Machine-learning estimates, not calculations

Task: estimate the estimated r²SCAN+rVV10 result for Fd3̄m Ge(110)/Pnma LaFeO₃(100).
Answer: ideal work of separation (W_sep) 1.58 J/m²

Task: estimate the estimated r²SCAN+rVV10 result for Fm3̄m YB₁₂(110)/P2₁/c Bi₂O₃(010) (remark: this method failed a lab check: work of separation).
Answer: ideal work of separation (W_sep) 1.32 J/m²

Q: What does estimated r²SCAN+rVV10 give for P6₃/mmc Er(101̄0)/R3̄m RbSmS₂(0001) (remark: this method failed a lab check: work of separation)?
A: The ideal work of separation (W_sep) is 0.23 J/m².

Task: estimate the estimated r²SCAN+rVV10 result for R3̄m Bi(0001)/P3̄c1 Mg₄Ta₂O₉(0001) (remark: this method failed a lab check: work of separation).
Answer: ideal work of separation (W_sep) 0.42 J/m²

Q: What does estimated r²SCAN+rVV10 give for P2₁/c As₂Se₃(010)/P2₁/c SrBiO₃(010)?
A: The ideal work of separation (W_sep) is 0.77 J/m².

Q: What does estimated r²SCAN+rVV10 give for P6₃mc AlN(101̄0)/R3̄m KNdTe₂(101̄4)?
A: The ideal work of separation (W_sep) is 1.17 J/m².

Task: estimate the estimated r²SCAN+rVV10 result for Pd(111) on top of ZrSi₂(001) (C49 structure) (remark: this method has passed no lab check, and failed one on pairs that react).
Answer: separation work 4.33 J/m²

Q: What does estimated r²SCAN+rVV10 give for Pm-3m NdZn(110) on P4/mbm RbAlF4(001) (remark: this method failed a lab check: work of separation)?
A: The ideal work of separation (W_sep) is 0.23 J/m².